Estimates for ideal, clean interfaces

estimated r²SCAN+rVV10 gives R-3m NaLuS2(10-14) on F-43m AlP(110) a W_sep of 0.86 J/m2.

estimated r²SCAN+rVV10 predicts that Nb2C (01−11) (anti-CdI2 type) with a Na (110) overlayer (remark: this method has passed no lab check, and failed one on pairs that react) has a W_sep of 1.24 J/m2.

estimated r²SCAN+rVV10 gives hexagonal YGa2 (11-20) deposited on cubic LaCd (110) a W_sep of 2.08 J/m2.

estimated r²SCAN+rVV10 gives tetragonal YSi2 (103) deposited on hexagonal Ru (0001) a W_sep of 3.73 J/m2.

estimated r²SCAN+rVV10 gives SnO (001) (litharge type) with a Ga (010) overlayer (remark: this method failed a lab check: a work of adhesion's change between two substrates) a W_sep of 0.4 J/m2.

estimated r²SCAN+rVV10 gives cubic NiAl (110) deposited on monoclinic TiO (20-1) a W_sep of 2.43 J/m2.

estimated r²SCAN+rVV10 gives Pm-3m NiAl(110) on Im-3m Na(100) a W_sep of 1.24 J/m2.

estimated r²SCAN+rVV10 gives MAX-phase Ti2AlN (0001) deposited on trigonal CaCd2As2 (10-11) (remark: this method failed a lab check: work of separation) a W_sep of 2.59 J/m2.

estimated r²SCAN+rVV10 gives cubic ScPt (110) deposited on tetragonal AlGaAs2 (100) [zincblende (110)] (remark: this method failed a lab check: work of separation) a W_sep of 1.95 J/m2.

estimated r²SCAN+rVV10 predicts that α-CdP2 (010) deposited on cubic RbI (100) has a W_sep of 0.44 J/m2.

estimated r²SCAN+rVV10 gives β-FeSi2 (010) deposited on tetragonal SmSF (001) a W_sep of 0.95 J/m2.

estimated r²SCAN+rVV10 predicts that cubic GaAs (100) deposited on half-Heusler LiAlSi (100) has a W_sep of 2.84 J/m2.

estimated r²SCAN+rVV10 gives Pm-3m LaPd3(110) on R-3m PdCoO2(01-12) a W_sep of 2.65 J/m2.

estimated r²SCAN+rVV10 predicts that hexagonal Sr (0001) deposited on rhombohedral Cs2O (0001) (remark: this method failed a lab check: work of separation) has a W_sep of 0.22 J/m2.

estimated r²SCAN+rVV10 gives cubic Si (111) deposited on orthorhombic BaAu2P4 (001) a W_sep of 2.12 J/m2.

estimated r²SCAN+rVV10 predicts that L10 NbIr (100) deposited on cubic Mo3Si (110) has a W_sep of 5.9 J/m2.

estimated r²SCAN+rVV10 gives hexagonal Tm (0001) deposited on cubic TiW (110) [bcc (110)] a W_sep of 3.25 J/m2.

estimated r²SCAN+rVV10 predicts that trigonal Ta2C (0001) deposited on cubic PdCu3 (100) has a W_sep of 4.8 J/m2.

estimated r²SCAN+rVV10 predicts that trigonal SrZn2As2 (10-11) deposited on orthorhombic InPO4 (010) has a W_sep of 0.73 J/m2.

estimated r²SCAN+rVV10 predicts that P-3m1 Ti2O(01-11) on Fdd2 Au2O3(110) (remark: this method failed a lab check: work of separation) has a W_sep of 6.61 J/m2.

estimated r²SCAN+rVV10 predicts that tetragonal HfSiS (001) deposited on rhombohedral KErTe2 (10-11) (remark: this method failed a lab check: work of separation) has a W_sep of 0.21 J/m2.

estimated r²SCAN+rVV10 predicts that Si-ended La2SiO5 (010) (X1 oxyorthosilicate type) with a Hf (0001) overlayer (remark: this method failed a lab check: a work of adhesion's change between two substrates) has a W_sep of 1.66 J/m2.

estimated r²SCAN+rVV10 gives tetragonal ZnGeAs2 (101) deposited on rhombohedral AgScO2 (0001) a W_sep of 1.9 J/m2.

estimated r²SCAN+rVV10 predicts that tetragonal MnIr (112) deposited on hexagonal AlN (11-20) (remark: this method failed a lab check: work of separation) has a W_sep of 2.34 J/m2.